| Crystal | Theory | Remark | n-type barrier height [eV] |
|---|---|---|---|
| Ga(010)/1L-HfS2 junction | ML-r2SCAN+rVV10 with HSE06 band edges | this method failed a lab check | 0.30 |
| VTe2/1L-BiOCl junction | ML-r2SCAN+rVV10 with HSE06 band edges | this method failed a lab check | 0.18 |
| NbS2/1L-ZrNCl junction | ML-r2SCAN+rVV10 with HSE06 band edges | this method failed a lab check | 1.65 |
| graphite/1L-ZrS3 junction | ML-r2SCAN+rVV10 with HSE06 band edges | this method failed a lab check | 0.16 |